Surrogate-model predictions

Within ML-estimated r2SCAN+rVV10, tetragonal CoPt (001) covered by cubic LaPt2 (110) is found to have a work of separation of 3.61 J/m2.
cubic VH2 (110) covered by tetragonal Sn (100) was studied in ML-estimated r2SCAN+rVV10, where its work of separation equals 1.53 J/m2.